{"formula": "Pt(111)/MoS2 monolayer junction", "xc": "ML-r²SCAN+rVV10", "ideal work of separation (unrelaxed) [J/m2]": 1.22}
{"formula": "WSi2(110)/PtS2 monolayer junction", "xc": "ML-r²SCAN+rVV10", "ideal work of separation (unrelaxed) [J/m2]": 1.43}
{"formula": "HfTe2/PdS2 monolayer junction", "xc": "ML-r²SCAN+rVV10", "ideal work of separation (unrelaxed) [J/m2]": 0.26}
{"formula": "graphite/SnS monolayer junction", "xc": "ML-r²SCAN+rVV10", "ideal work of separation (unrelaxed) [J/m2]": 0.31}